Task: estimate the ML-r²SCAN+rVV10 result for SnTiPo2 [Pmmn].
Answer: estimated energy gap 0.0 eV

Q: What does ML-r²SCAN+rVV10 give for 1L SnS₂ in contact with Ti₂CCl₂?
A: The work of adhesion W_adh for rigid separation is 0.2 J m-2.

Q: What does ML-r²SCAN+rVV10 give for melt-quenched amorphous Se₁₃Si₄₁Te₄₆ (remark: a learned potential made the glass)?
A: The material density is 4.0 g cm⁻³.

Q: What does ML-PBE0 give for AgGaP₂O₇ [Fddd, no. 70]?
A: The low-frequency dielectric constant is 9.

Task: estimate the ML-r2SCAN result for BaLaCu₁₀ [Pmmm, no. 47].
Answer: ΔE_f 0.0 eV atom⁻¹

Q: What does ML-r²SCAN with HSE06 band edges give for Nb on Ti's site in Y2TiO5 [Pnma] (remark: further charges may be stable)?
A: The (0/1+) level relative to the valence band maximum is 4.2 eV.

Task: estimate the ML-r2SCAN result for the (11-23) surface of Zr2Co3Ni [R-3m].
Answer: work function 4.0 eV

Task: estimate the ML-r²SCAN+rVV10 result for the (112̄0) face of Rb₂Na₄TcI₄ [R3̄c, no. 167].
Answer: VBM depth below vacuum 3.1 eV

Q: What does ML-r2SCAN give for a-B₂₂Co₆₉Ta₉ (remark: a learned potential made the glass; the modulus is about 15% above a fully relaxed glass's)?
A: The Young's modulus E is 194 GPa.

Task: estimate the ML-r2SCAN result for KSr2SbO5 [Immm].
Answer: ΔE_f -2.4 eV atom⁻¹

Q: What does ML-r2SCAN give for In4TeSe3 [R3m]?
A: The r2SCAN-calculated ε_inf is 7.6.

Task: estimate the ML-HSE06 on a learned potential's paths result for Rb vacancy migration in Rb₂PtOCI₅ [Pnma, no. 62] (ion charge: 1, path: the easiest).
Answer: diffusion energy barrier 0.6 eV

Q: What does ML-HSE06 give for MnIrO₄ [Cmmm, no. 65]?
A: The estimated energy gap is 0.0 eV.

Task: estimate the ML-HSE06 result for Cs₂CdSnTe₄ [C2/c, no. 15].
Answer: ΔE_f -0.8 eV atom⁻¹

Task: estimate the ML-r2SCAN result for a neutral Rh vacancy in Rh₃Pb₇ [Im3̄m, no. 229] (Rh-rich chemical potentials).
Answer: energy of formation 0.7 eV

Task: estimate the ML-r²SCAN with HSE06 band edges result for Ir incorporated on the Ti sublattice in TiFeRhAl [Cmce, no. 64] (remark: further charges may be stable).
Answer: (1-/0) level relative to the valence band maximum 0.5 eV